Cs7 Sb1 Sr1 Te3 in Immm, no. 71 was studied in ML-hybrid DFT (HSE06), where its estimated minimum vertical gap between the valence and conduction bands equals 1.49 eV.

Cu1 Gd3 O6 in P-1, no. 2 was studied in ML-DFT (PBEsol), where its maximum local magnetic moment equals 6.6 μ_B.

Cu4 Fe1 Ge2 O7 in P4/m, no. 83 was studied in ML-HSE06, on the structure from r2SCAN+U, of the electrons alone, at long wavelengths, where its n equals 2.11.

Within ML-DFT (r2SCAN), ScMo2O7F in P2/c is found to have a F_vib including zero-point energy at 200 K of 63.4 meV/atom.